- Zn (0001)/1L arsenene: ML-r²SCAN+rVV10 with HSE06 band edges (remark: this method failed a lab check) n-SBH 0.64 eV
- Re (101̄0)/1L MoTe₂: ML-r²SCAN+rVV10 with HSE06 band edges (remark: this method failed a lab check) n-SBH 0.69 eV
- monolayer PtTe2 on PtTe: ML-r²SCAN+rVV10 with HSE06 band edges (remark: this method failed a lab check) n-SBH 0.79 eV
- monolayer PtTe2 on Ni(111): ML-r²SCAN+rVV10 with HSE06 band edges (remark: this method failed a lab check) n-SBH 1.00 eV